crystal; space group; functional; result
tetragonal LaYMn₁₅InSi₂Ge₂; P4/nmm, no. 129; ML-DFT-r2SCAN; ΔH_f -0.3 eV atom⁻¹
Mo2Ru; I4/mcm; ML-r2SCAN, from the Fermi surface; average Drude plasma frequency 5.6 eV